Values estimated by a neural network for real and hypothetical materials (not simulated directly):

crystal; symmetry; case; functional; result
IrO2(110)/single-layer MoTe2 contact; -; -; ML-r2SCAN+rVV10; work per unit area to rigidly separate the interface 0.55 J/m2
La; P63/mmc; dilute Te solute; ML-r2SCAN; solution energy E_sol (elemental solute reference) -2.41 eV
AlNbPt2; P4/mmm; neutral Nb monovacancy, niobium-rich environment; ML-r2SCAN; formation energy E_f 1.73 eV
C8H9BrO2; Cmc21; -; ML-r2SCAN+rVV10; effective mass of electrons 4.5 m_0